# Machine-learning estimates for known or invented materials (not simulated directly)

trigonal Ca₂MnO₃ (space group P-3m1) by ML-r2SCAN+U → logarithmic volume derivative of the magnetic moment 0.06